Estimates from a network trained on simulations (not first-principles results).

ML-r2SCAN meta-GGA gives Si at infinite dilution in Sn in #141 a heat of solution with respect to the pure elemental solute of 0.9 eV. ML-r2SCAN meta-GGA predicts that Al at infinite dilution in Nb in #229 has a heat of solution with respect to the pure elemental solute of -0.7 eV. ML-r2SCAN meta-GGA gives Ti at infinite dilution in V in #229 a heat of solution with respect to the pure elemental solute of 0.4 eV. ML-r2SCAN meta-GGA predicts that Cu at infinite dilution in Zr in #194 has a heat of solution with respect to the pure elemental solute of 0.6 eV. ML-r2SCAN meta-GGA predicts that a dilute Ru solute in Al in Fm-3m has a heat of solution with respect to the pure elemental solute of -1.8 eV. ML-r2SCAN meta-GGA gives W at infinite dilution in Ti in #194 a heat of solution with respect to the pure elemental solute of 0.8 eV. ML-r2SCAN meta-GGA gives Si at infinite dilution in bcc Hf a heat of solution with respect to the pure elemental solute of -0.6 eV. ML-r2SCAN meta-GGA predicts that a dilute S solute in Au in Fm-3m has a heat of solution with respect to the pure elemental solute of 1.4 eV. ML-r2SCAN meta-GGA predicts that Sr at infinite dilution in A15 W has a heat of solution with respect to the pure elemental solute of 6.5 eV. ML-r2SCAN meta-GGA gives a dilute Si solute in Mo in Im-3m a heat of solution with respect to the pure elemental solute of -0.5 eV. ML-r2SCAN meta-GGA predicts that a dilute Ga solute in Y in P4132 has a heat of solution with respect to the pure elemental solute of -1.1 eV.